- GdO4Rb2Sc [P2/m, no. 10], calculated at 300 K: ML-DFT (r2SCAN) median mean free path Λ of thermal energy carriers 15 nm
- AlCe3MgS7 [P6_3, no. 173], calculated at 300 K: ML-DFT (r2SCAN) median mean free path Λ of thermal energy carriers 41 nm
- CaSc2O4 (calcium scandate) [Fd-3m, no. 227], calculated at 300 K: ML-DFT (r2SCAN) median mean free path Λ of thermal energy carriers 59 nm
- La2MnSnSe5 [Cmc21], at 300 K: ML-r²SCAN+rVV10 median mean free path Λ of thermal energy carriers 10 nm
- Ba3BiCl3O3 [Pnma, no. 62], calculated at 300 K: ML-r²SCAN+rVV10 median mean free path Λ of thermal energy carriers 17 nm
- InSn3GeBi3O14 [P-1], at 300 K: ML-DFT (r2SCAN) median mean free path Λ of thermal energy carriers 14 nm
- Al6As14Ge5Hg3 [I-42m, no. 121], calculated at 300 K: ML-DFT (r2SCAN) median mean free path Λ of thermal energy carriers 36 nm
- Ni2O5Sc2 [P4_2/m, no. 84], calculated at 300 K: ML-r²SCAN+U median mean free path Λ of thermal energy carriers 50 nm
- As2O14SrZr4 [P-1, no. 2], calculated at 300 K: ML-r²SCAN+U median mean free path Λ of thermal energy carriers 5 nm
- As2Sb3Te5 [P-1, no. 2], calculated at 300 K: ML-r²SCAN+rVV10 median mean free path Λ of thermal energy carriers 10 nm
- In2O15Sb2Y6 [I4/m, no. 87], calculated at 300 K: ML-DFT (r2SCAN) median mean free path Λ of thermal energy carriers 43 nm
- I3IrO [I4_122, no. 98], calculated at 300 K: ML-r²SCAN+U median mean free path Λ of thermal energy carriers 21 nm
- CdCu3O6Zn2 [C2/c, no. 15], calculated at 300 K: ML-r²SCAN+U median mean free path Λ of thermal energy carriers 32 nm
- F2FeNbO4Sr [P2_1/c, no. 14], calculated at 300 K: ML-r²SCAN+U median mean free path Λ of thermal energy carriers 3.2 nm
- AgLaO8Se2 [P-3m1, no. 164], calculated at 300 K: ML-DFT (r2SCAN) median mean free path Λ of thermal energy carriers 1.9 nm
- HfPt3Se7Sn4 [P3, no. 143], calculated at 300 K: ML-r²SCAN+rVV10 median mean free path Λ of thermal energy carriers 49 nm
- LiSeTeY [Cmm2, no. 35], calculated at 300 K: ML-r²SCAN+rVV10 median mean free path Λ of thermal energy carriers 39 nm
- In2Se4Te [I4/m, no. 87], calculated at 300 K: ML-r²SCAN+rVV10 median mean free path Λ of thermal energy carriers 46 nm
- BaAuTe [Cmcm], at 300 K: ML-r²SCAN+rVV10 median mean free path Λ of thermal energy carriers 9 nm
- IrPtSb2Zr2 [I-42d, no. 122], calculated at 300 K: ML-DFT (r2SCAN) median mean free path Λ of thermal energy carriers 62 nm
- F6InVZn [C2, no. 5], calculated at 300 K: ML-r²SCAN+U median mean free path Λ of thermal energy carriers 1.6 nm
- Ag2F7GaMg [Imma, no. 74], calculated at 300 K: ML-DFT (r2SCAN) median mean free path Λ of thermal energy carriers 2.0 nm
- CaAl2Te2Se2O16 [P3], at 300 K: ML-DFT (r2SCAN) median mean free path Λ of thermal energy carriers 40 nm
- Nd2S7SiZn2 [P-42_1m, no. 113], calculated at 300 K: ML-DFT (r2SCAN) median mean free path Λ of thermal energy carriers 82 nm